Estimates for ideal, clean interfaces

With ML-r2SCAN+rVV10, we obtain for a monoclinic lead sesquioxide (10-1)/orthorhombic AlO₂H(100) stack a work of separation of 0.78 J/m².